Surrogate-model predictions for known or invented materials (not simulated directly)

ML-r²SCAN run on AlLiCl₄ in P2₁/c finished: cohesive energy = 3.61 eV/atom
ML-r²SCAN run on Zn₇Ga₃Sn₄Sb₁₄Pd₃₅ in Fddd finished: cohesive energy = 3.78 eV/atom
ML-r²SCAN run on In₁₀Cd₃Zn₂S₂₀ in P1̄ finished: cohesive energy = 3.33 eV/atom
ML-r²SCAN run on Sc6Pa15Zn3CrCo2 in C2 finished: cohesive energy = 4.98 eV/atom
ML-r²SCAN run on InEuLi₄ in I4/mmm finished: cohesive energy = 2.03 eV/atom
ML-r²SCAN run on Sr2Ta2Al16GePd15 in P-6 finished: cohesive energy = 4.68 eV/atom
ML-r²SCAN run on Rh₂₈Bi₂MgY₃ in I4̄m2 finished: cohesive energy = 5.28 eV/atom
ML-r²SCAN run on BiRuO4 in R3m finished: cohesive energy = 4.41 eV/atom
ML-r²SCAN run on NbAsO₅ in P1̄ finished: cohesive energy = 5.43 eV/atom
ML-r2SCAN+rVV10 run on CuNaSeF in P4/nmm finished: cohesive energy = 3.63 eV/atom
ML-r²SCAN run on Ba3WO6 in R-3c finished: cohesive energy = 5.99 eV/atom
ML-r²SCAN run on BiZn31 in Cm finished: cohesive energy = 1.67 eV/atom
ML-r²SCAN run on Ir₂V₂La in I4/mmm finished: cohesive energy = 6.16 eV/atom
ML-r²SCAN run on MoZn₃O₆ in Pa3̄ finished: cohesive energy = 4.44 eV/atom
ML-r²SCAN run on BiBO₃ in Pna2₁ finished: cohesive energy = 5.36 eV/atom
ML-r²SCAN run on AlHf2O3 in P21/m finished: cohesive energy = 6.93 eV/atom
ML-r²SCAN run on PtPd₅Zr₂ in Pbam finished: cohesive energy = 5.61 eV/atom
ML-r2SCAN+rVV10 run on Be₂Mn₂HgS₅ in P1̄ finished: cohesive energy = 4.02 eV/atom
ML-r2SCAN+rVV10 run on Na10Ac3Y2Sb5S20 in P1 finished: cohesive energy = 4.16 eV/atom
ML-r²SCAN run on Ga₈ZrSc₃ in R3m finished: cohesive energy = 3.96 eV/atom
ML-r²SCAN run on SnPt₉Mg₂ in P4/mmm finished: cohesive energy = 5.38 eV/atom
ML-r²SCAN run on Zn₃Fe₆Mg₂ in C2/m finished: cohesive energy = 3.18 eV/atom
ML-r²SCAN run on Ni₃W in P3̄ finished: cohesive energy = 5.55 eV/atom
ML-r²SCAN run on RhAlV₂O₆ in C2/m finished: cohesive energy = 5.90 eV/atom
ML-r²SCAN run on Ge₂TiIn in Pmmn finished: cohesive energy = 3.93 eV/atom
ML-r²SCAN run on Ga₂IrFe₂ in Cmmm finished: cohesive energy = 4.64 eV/atom
ML-r2SCAN+rVV10 run on BiMg₉Ca₂O₁₅ in Pnnm finished: cohesive energy = 5.04 eV/atom
ML-r²SCAN run on W₃RhCrO₁₂ in P1̄ finished: cohesive energy = 6.10 eV/atom
ML-r²SCAN run on Al₃Cr₃Cu₄YCa in C2 finished: cohesive energy = 3.81 eV/atom
ML-r²SCAN run on Co₂ScP in Fm3̄m finished: cohesive energy = 4.86 eV/atom
ML-r²SCAN run on Cu₁₅Zn₅Ti₄Hf₆Ge₁₀ in P6₃/mmc finished: cohesive energy = 4.41 eV/atom
ML-r2SCAN+rVV10 run on CsK5Ba4ThO9 in C2/c finished: cohesive energy = 4.68 eV/atom